Output of a DFT surrogate.

ML-r2SCAN+rVV10 run on Pt(111)/monolayer SnS2 finished: rigid work of separation = 1.68 J m-2
ML-r2SCAN+rVV10 run on Ir(111)/monolayer SnSe finished: rigid work of separation = 1.81 J m-2